Rough figures, taken from calculations and perturbed at random.

Approximate r²SCAN (VASP, relaxed) | Sb for Si in the film (site 12, with 5 Ti, 1 Ge and 1 Si as neighbours) at a contact of amorphous Ti0.33(Si,Ge)0.67 on Si0.5Ge0.5, sample 1 | segregation energy E_seg from the bulk | about -1.34 eV
In the case of Sb substituting for Ge at the contact between amorphous Ti0.50(Si,Ge)0.50 and Si0.5Ge0.5 (sample 15, atomic layer 2, site 4, coordinated by 4 Ge), the segregation energy E_seg from the bulk from approximate r²SCAN (VASP, relaxed, force limit: 0.01, spin orbit: False) is -0.91 eV.
Entry for the carbon impurity in a cavity of the amorphous Ti0.50Si0.50 overlayer at its contact with the silicon substrate (site 1, neighbouring 2 Ti and 2 Si, sample 7): approximate r²SCAN (VASP, relaxed) segregation energy E_seg from the bulk = -0.87 eV.
The approximate r²SCAN (VASP, relaxed) data give the segregation energy E_seg from the bulk for Sn substituting for Si in plane 4 (site 1, 4 Si neighbors) at the a-Pt0.50Si0.50/Si interface, sample 3 as about -0.32 eV.
Approximate r²SCAN (VASP, unrelaxed, k points: 8) | As substituting for Si in plane 4 (site 1, 4 Si neighbors) at the a-Ti0.33Si0.67/Si interface, sample 3 | segregation energy E_seg from the bulk | about -0.03 eV
Approximate HSE06 with spin–orbit coupling | Sb substituting for Ge in plane 3 (site 1, 4 Ge neighbors) at the a-Ti0.50Ge0.50/Ge interface, sample 2 | segregation energy E_seg from the bulk | -0.65 eV
Checked the approximate HSE06 (VASP, unrelaxed, k points: 2) segregation energy E_seg from the bulk for P for Si in plane 2 (site 1, with 4 Si as neighbours) at a contact of amorphous Co0.50Si0.50 on Si, sample 2 and got about -0.9 eV.
For the segregation energy E_seg from the bulk for the P-for-Si substitution in layer 1 of a-Ti0.50Si0.50/Si interface sample 11 (site 3, NN: 6 Ti + 2 Si), the approximate HSE06 with spin–orbit coupling value is about -1.0 eV.
Within approximate HSE06 with spin–orbit coupling, the segregation energy E_seg from the bulk for the In-for-Si substitution in layer 1 of a-Co0.50Si0.50/Si interface sample 1 (site 2, NN: 3 Co + 4 Si) comes to about -1.0 eV.
What does approximate r²SCAN (Ansatz, on VASP's structure, k points: 4) give for the segregation energy E_seg from the bulk of the phosphorus impurity in a cavity of the amorphous Zr0.50Si0.50 overlayer at its contact with the silicon substrate (site 2, neighbouring 3 Zr and 3 Si, sample 2)? about -1.56 eV.
At the approximate r²SCAN (VASP, relaxed) level, the segregation energy E_seg from the bulk for S for Ge in plane 1 (site 4, with 3 Ti, 2 Ge and 1 Si as neighbours) at a contact of amorphous Ti0.50(Si,Ge)0.50 on Si0.5Ge0.5, sample 22 is -1.91 eV.
Note that the approximate r²SCAN (VASP, relaxed) segregation energy E_seg from the bulk for S in a void of the film (site 3, with 3 Ti, 1 Ge and 3 Si as neighbours) at a contact of amorphous Ti0.50(Si,Ge)0.50 on Si0.5Ge0.5, sample 10 is -2.47 eV.
We report the approximate HSE06 with spin–orbit coupling segregation energy E_seg from the bulk for the Ga-for-Si substitution in layer 2 of a-Ti0.50Si0.50/Si interface sample 19 (site 4, NN: 1 Ti + 4 Si) as -1.06 eV.
For As substituting for Si in plane 4 (site 4, 4 Si neighbors) at the a-Ti0.50Si0.50/Si interface, sample 26, the approximate HSE06 (VASP, unrelaxed, k points: 2) segregation energy E_seg from the bulk is about -0.40 eV.
